* tetragonal silver magnesium aluminum selenide AgMg<sub>2</sub>AlSe<sub>4</sub> (space group I-42m), (101)-oriented surface, from the bulk band edges: ML-HSE ionization potential 6.49 eV
* trigonal zinc rhenium chloride ZnReCl<sub>6</sub> (space group P-31c), (10-12)-oriented surface, from the bulk band edges: ML-HSE ionization potential 7.77 eV